According to ML-r2SCAN+U, KV8CuO13 [P2/c, no. 13] has a ΔE_f of -2.33 eV/atom.
According to ML-r2SCAN+rVV10 with HSE06 band edges, Na(110) in contact with CaO(110) (rock salt type) has a φ_Bn of 1.45 eV.